| formula | symmetry | system | method | remark | result |
|---|---|---|---|---|---|
| GdZr3SO4F9 | Cc | Dy on Zr's site, in the growth that favours it most | ML-r2SCAN with HSE06 band edges | further charges may be stable | defect formation energy E^f for a mid-gap Fermi level 0.27 eV |
| molybdenum ditelluride | Pnnm | Te-site vacancy, growth conditions giving the lowest defect formation energy | ML-r2SCAN with HSE06 band edges | further charges may be stable | defect formation energy E^f for a mid-gap Fermi level 2.63 eV |
| ordered BaCdTe0.5Se1.5 | C2 | Fr incorporated on the Ba sublattice, growth conditions giving the lowest defect formation energy | ML-r2SCAN+rVV10 with HSE06 band edges | further charges may be stable | defect formation energy E^f for a mid-gap Fermi level 0.28 eV |
| Ag2BeSiSe4 | I-4 | Al incorporated on the Be sublattice, growth conditions giving the lowest defect formation energy | ML-r2SCAN with HSE06 band edges | further charges may be stable | defect formation energy E^f for a mid-gap Fermi level 0.57 eV |
| KInSb3P | P21/m | interstitial P, growth conditions giving the lowest defect formation energy | ML-r2SCAN+rVV10 with HSE06 band edges | further charges may be stable | defect formation energy E^f for a mid-gap Fermi level 1.64 eV |
| strontium molybdate | P4/nbm | C incorporated on the O sublattice, growth conditions giving the lowest defect formation energy | ML-r2SCAN with HSE06 band edges | further charges may be stable | defect formation energy E^f for a mid-gap Fermi level 3.43 eV |
| magnesium ditelluride | Pa-3 | N incorporated on the Te sublattice, growth conditions giving the lowest defect formation energy | ML-r2SCAN+rVV10 with HSE06 band edges | further charges may be stable | defect formation energy E^f for a mid-gap Fermi level 2.98 eV |
| hafnium disulfide | P-3m1 | F at an interstitial site, growth conditions giving the lowest defect formation energy | ML-r2SCAN+rVV10 with HSE06 band edges | further charges may be stable | defect formation energy E^f for a mid-gap Fermi level 1.48 eV |
| lanthanum magnesium titanate | P21/c | P at an interstitial site, growth conditions giving the lowest defect formation energy | ML-r2SCAN with HSE06 band edges | further charges may be stable | defect formation energy E^f for a mid-gap Fermi level 1.28 eV |
| BaAl(BO3)F2 | P-62c | Ac on Ba's site, in the growth that favours it most | ML-r2SCAN with HSE06 band edges | further charges may be stable | defect formation energy E^f for a mid-gap Fermi level -0.16 eV |
| CuZn2AlTe4 | I-42m | N incorporated on the Te sublattice, growth conditions giving the lowest defect formation energy | ML-r2SCAN with HSE06 band edges | further charges may be stable | defect formation energy E^f for a mid-gap Fermi level 2.92 eV |
| Ba2B4Se13 | P21/c | F incorporated on the Se sublattice, growth conditions giving the lowest defect formation energy | ML-r2SCAN with HSE06 band edges | further charges may be stable | defect formation energy E^f for a mid-gap Fermi level 0.99 eV |
| C6H11NO3S | C2 | H-site vacancy, growth conditions giving the lowest defect formation energy | ML-r2SCAN with HSE06 band edges | further charges may be stable | defect formation energy E^f for a mid-gap Fermi level 1.25 eV |
| Li2ScHfN3 | P21/c | O incorporated on the N sublattice, growth conditions giving the lowest defect formation energy | ML-r2SCAN with HSE06 band edges | further charges may be stable | defect formation energy E^f for a mid-gap Fermi level -0.42 eV |
| carbon dioxide-I | - | B incorporated on the C sublattice | an ML model of the study of a defect (r2SCAN+rVV10, against HSE06's band edges) | further charges may be stable | defect formation energy (DFE) with EF at the center of the band gap, under defect-favoring growth conditions 3.38 eV |
| ordered Cd0.25Zn0.75S | P-43m | antisite Cd on the Zn sublattice, growth conditions giving the lowest defect formation energy | ML-r2SCAN+rVV10 with HSE06 band edges | further charges may be stable | defect formation energy E^f for a mid-gap Fermi level 0.05 eV |
| AgGaTeS | Cc | Mn incorporated on the Ga sublattice | an ML model of the study of a defect (r2SCAN+rVV10, against HSE06's band edges) | further charges may be stable | defect formation energy (DFE) with EF at the center of the band gap, under defect-favoring growth conditions 0.32 eV |
| Er2HfS5 | C2/m | Mg on Er's site, in the growth that favours it most | ML-r2SCAN with HSE06 band edges | further charges may be stable | defect formation energy E^f for a mid-gap Fermi level 0.57 eV |
| SrYAgTe3 | Pnma | Mo incorporated on the Te sublattice | an ML model of the study of a defect (r2SCAN+rVV10, against HSE06's band edges) | further charges may be stable | defect formation energy (DFE) with EF at the center of the band gap, under defect-favoring growth conditions 4.37 eV |
| ordered BaSeS3 | P21/c | Se-site vacancy, growth conditions giving the lowest defect formation energy | ML-r2SCAN+rVV10 with HSE06 band edges | further charges may be stable | defect formation energy E^f for a mid-gap Fermi level 0.66 eV |
| HgBeTe2 | P-42c | interstitial Se | an ML model of the study of a defect (r2SCAN+rVV10, against HSE06's band edges) | further charges may be stable | defect formation energy (DFE) with EF at the center of the band gap, under defect-favoring growth conditions 2.06 eV |
| LiTiRhGe | F-43m | interstitial H | an ML model of the study of a defect (r2SCAN, against HSE06's band edges) | further charges may be stable | defect formation energy (DFE) with EF at the center of the band gap, under defect-favoring growth conditions 1.90 eV |
| CsLaMo2O8 | P-3m1 | La-site vacancy, growth conditions giving the lowest defect formation energy | ML-r2SCAN with HSE06 band edges | further charges may be stable | defect formation energy E^f for a mid-gap Fermi level 3.68 eV |
| Ca4BeSe5 | I-4 | Cd at an interstitial site | an ML model of the study of a defect (r2SCAN+rVV10, against HSE06's band edges) | further charges may be stable | defect formation energy (DFE) with EF at the center of the band gap, under defect-favoring growth conditions 1.64 eV |